Surrogate-model predictions

According to ML-predicted HSE, Se on O's site next to Ti on Hf's site in HfO2 in Pca21 has a complex binding energy for neutral pair from neutral constituents (positive if bound) of 0.79 eV.